Estimated by a model fitted to DFT

Ti₃Al(202̄1) [P6₃/mmc]/Mg(0001) [P6₃/mmc] junction
functional: ML-predicted r2SCAN+rVV10
work of separation: 2.42 J/m²